At the ML-r²SCAN level, Ir2ZrGe [P-6m2, No. 187] shows an interband ε2 (1 eV) of 23.